At the ML-r²SCAN level, Li8TiP4 (space group P42mc) (temperature: 300) shows a mean lattice thermal conductivity with one isotope of each element at 300 K by the Boltzmann equation in r2SCAN of 2.64 W/(m K).
At the ML-r²SCAN level, crystalline CaZrN2 on amorphous HfO2 (remark: a learned potential made the glass; this method failed a lab check) shows an effective work function of 3.85 eV.